Estimates from a network trained on simulations for materials that may not exist (not calculations).

Formula & Symmetry & Case & Method & Remark & Result \\
\hline
amorphous SiO$_{2}$/HfO$_{2}$ gate stack with 50% Pr–50% Ti oxide dipole layer & - & - & ML-r2SCAN & a learned potential made the glass; this method failed a lab check; the HfO2 is largely crystalline & threshold shift -0.325 V \\
Sr$_{2}$Au$_{2}$AsGe & P-6m2 & - & ML-HSE06 & - & estimated band gap 0.00 eV \\
O5Ir & Cm & - & ML-r2SCAN & - & plasma frequency 1.62 eV \\
BaAgScS$_{3}$ & Cmcm & vacancy-mediated silver self-diffusion, ion charge: 2, path: the easiest & ML-r²SCAN+rVV10 on a learned potential's paths & - & migration barrier 1.37 eV \\